Estimates, from a fitted model

# ML-estimated thermal conductivity κ [W/(m K)]; ML-estimated bulk modulus [GPa]
Cs₃As₂P₃O₉F₆: 0.95, 17.3
CeNaGeO₄: 2.78, 92
Hf3Sb4Ru3: 3.09, 148
Ge₀.₉Sn₀.₁Sb₆Te₁₀: 0.78, 35.0
Nb₆NaCsO₁₆: 1.60, 106
Ca3Al2As4: 2.58, 54
Ag₅CsS₃ (P4₂/mnm, tetragonal): 0.231, 40.3
Bi₂Rb₃I₆Cl₃: 0.236, 13.6
MnCu₂S₅: 3.76, 58
Ba3Tb2O5I2: 1.66, 51
Ag₃CsTe₂: 0.236, 28.0
Lu₂SrS₄: 2.17, 71
Hf₃Dy₅LiO₁₄: 2.73, 149
RhSn₃: 11.0, 102
Sm2MnAg2P5: 3.34, 88
AlNd₃Se₅O: 1.16, 71
YbGaO3: 6.0, 192
Pb₄S₅N₂: 1.03, 31.6
Ba₂.₀₅La₀.₀₀₁F₀.₉₅: 10.2, 18.4
Eu₂Si₂S₇: 1.73, 43.3
Al₂BaGeS₆: 1.01, 38.4
Ta2PdO6: 7.0, 211
LiClO3 (P63): 1.70, 27.0
SnBeAs₂: 11.1, 70